Estimated by a model fitted to DFT

* HfO2 in Pca21, Fe(i) in charge state 0, polar orthorhombic: surrogate HSE06 migration barrier 1.6 eV
* diamond-cubic Ge in Fd-3m, P at a site normally held by Ge in the first coordination shell of one Na atom in an interstitial position: estimated HSE06 binding energy for all-neutral constituents 0.09 eV
* rock-salt MgO, P(O) diffusing via V(O) carrying total charge +1: ML-predicted r2SCAN migration barrier 2.96 eV
* cuprite Cu2O, Sn_Cu substitutional defect paired with Na at an interstitial site at nearest-neighbour distance: ML-estimated HSE06 binding energy, neutral complex from neutral partners 0.94 eV
* bulk 2H-WS2, interstitial Bi atom [+3]: ML-estimated r2SCAN migration barrier 1.6 eV
* litharge-type SnO, In_Sn substitutional defect immediately neighbouring the Si_Sn substitutional defect: ML-HSE06 (remark: shallow levels aren't counted) 0/-1 transition level relative to the CBM (downward) 0.54 eV
* hafnon (HfSiO4), Sr substituting for Si beside substitutional Cd on the Si sublattice: ML-HSE06 binding energy of the 0 complex 1.14 eV
* zinc-blende GaAs in F-43m, complex of a vacant As site and La at a site normally held by Ga at nearest-neighbour separation: ML-estimated HSE06 complex binding energy, La_Ga(0) + v_As(+1) → La_Ga–v_As(+1) 1.07 eV
* zinc-blende GaP in F-43m, B_Ga-Zn_Ga pair: ML-HSE06 fixed-charge binding energy for B_Ga(0) + Zn_Ga(-1) → B_Ga–Zn_Ga(-1) 0.03 eV
* wurtzite BeO in P63mc, extra, interstitial Cu atom beside a Be vacancy: ML-predicted HSE06 (remark: shallow levels aren't counted) E_C − ε(0/-1) 5.21 eV
* α-quartz SiO2, F_i-Li_i complex: ML-predicted HSE06 neutral complex dissociation energy 6.88 eV
* 4H-SiC, Cl_C-F_C pair: surrogate HSE06 pair binding energy at total charge +3 0.51 eV
* cubic Y2O3, Mo on the Y sublattice in the first coordination shell of Mn at an interstitial site: surrogate HSE06 energy released by the reaction Mo_Y(+1) + Mn_i(+1) → Mo_Y–Mn_i(+2) 0.58 eV
* GaSb in F-43m, interstitial Mo atoms [0], zinc-blende: ML-predicted r2SCAN energy barrier for diffusion (excluding formation) 0.89 eV
* Si2N2O, S on the N site paired with a N vacancy with charge +4, orthorhombic: ML-estimated r2SCAN migration barrier 3.37 eV
* Hf0.5Zr0.5O2 in hafnia's polar orthorhombic form, with Hf and Zr in alternate (001) planes, Zn_Zr-Zn_Zr complex: surrogate HSE06 binding energy, neutral complex from neutral partners 1.32 eV